Learned estimates of DFT results for materials that may not exist (not calculations):

Calculations on tetragonal YRh3 in P4/m with ML-r²SCAN yield a formation energy of -0.54 eV per atom.

Calculations on rhombohedral CaIr3 in R-3m with ML-r²SCAN yield a formation energy of -0.35 eV per atom.

With ML-r²SCAN, we obtain for orthorhombic Fe2Ga3O6N in Pmma a formation energy of -1.67 eV per atom.

Calculations on tetragonal K3PtH5 in P4/mbm with ML-r²SCAN yield a formation energy of -0.45 eV per atom.

With ML-r²SCAN, we obtain for Cr3RuSc4 in I4/mmm a formation energy of -0.15 eV per atom.

Calculations on monoclinic KCu4(TaO4)3 in Pm with ML-r²SCAN yield a formation energy of -2.07 eV per atom.

Calculations on rhombohedral Cs6CdF8 in R-3 with ML-r²SCAN yield a formation energy of -2.79 eV per atom.

Calculations on orthorhombic BaInNb2N5 in Cmcm with ML-r²SCANh yield a formation energy of -0.86 eV per atom.

With ML-HSE06+D3, we obtain for LuGaTeS2 in Cmc21 a formation energy of -1.34 eV per atom.

Calculations on triclinic Cs3SrSnHg2BiAs in P1 with ML-r²SCAN yield a formation energy of -0.54 eV per atom.

Calculations on orthorhombic Sr3Pt2F3 in Cmcm with ML-r²SCAN yield a formation energy of -2.66 eV per atom.

With ML-r²SCAN, we obtain for monoclinic Na3Cd2ZrO6 in C2/m a formation energy of -1.96 eV per atom.